Estimates from a network trained on simulations for real and hypothetical materials (not simulated directly):

[ML-r²SCAN+rVV10] CsLuSe3Zn (Cmcm), neutral Lu-site vacancy (V_Lu), Lu-rich conditions: formation energy = 8.19 eV